Na8Cd4TeSe3S4 in P21 | ML-r2SCAN+rVV10 | shear modulus: 14.1 GPa
YSc3Co2Ge8Pt2 in Pm, #6 | ML-r²SCAN | shear modulus: 52 GPa